Estimates, from a fitted model

# ML-estimated heat conductivity [W/(m K)]; ML-estimated highest phonon frequency [cm⁻¹]
P21/c Pr4Al2O9 3.07 808
HfTiGa6Co3O16 2.62 772
Dy$_4$TaAu 1.78 167
Zr$_6$Sb$_2$Os 11.4 234
Pb0.29Ge0.71S 0.73 327
Nb$_{0.31}$Ba$_{0.69}$S$_2$ 0.97 484
EuMg$_2$InAs$_3$ 2.07 289
ZnSbO$_3$ 2.96 711
Mn$_2$Cd$_2$Ge$_3$ 5.7 272
Sn$_3$PtS$_4$ 1.37 315
Na$_2$ZrTeO$_6$ 3.73 830
La$_4$PrAs$_{12}$ 1.58 239
Cu3BiPt4 43.4 216
Hg$_2$CdS$_3$ 1.25 315
Rb$_2$ZrTeO$_6$ 5.4 787
ZnF$_{1.98}$H$_{0.02}$ 6.3 613
Ca$_8$Zn$_3$Sb$_5$ 1.86 229
LaGe$_4$P$_{12}$ 3.76 456
Bi$_{1.29}$Sb$_{0.71}$Se$_3$ 0.62 200
Rh$_{0.536}$I$_{0.134}$S$_2$ 4.22 476
SbPTe3 0.73 311
Cu$_3$NbS$_{3.88}$Se$_{0.12}$ 3.70 432
VIn2CuSe3 0.93 300
KGdHgS3 1.02 320
Tl2GeS3 0.56 398
Rb$_2$TaAgO$_4$ 1.06 825
Tb2EuO4 2.34 544
Zr0.83Ti0.17CoSb 11.4 270
P2/m ZrTiS4 3.94 360
Ba$_3$CeSn$_{18}$Sb$_{12}$Ru$_{13}$ 1.80 250
Sr$_{0.2}$Ba$_{0.8}$O 1.41 269
Au3BS4 1.99 773